# Values estimated by a neural network for real and hypothetical materials

Calculations on amorphous Ta58Ti21Ge14Mo7 oxide with ML-r2SCAN+rVV10 (remark: a learned potential made the glass) yield a mass density (ρ) of 6.25 g/cc. Calculations on amorphous Hf63Si32Al5 oxynitride with 50% N with ML-r2SCAN+rVV10 (remark: a learned potential made the glass) yield a mass density (ρ) of 7.66 g/cc.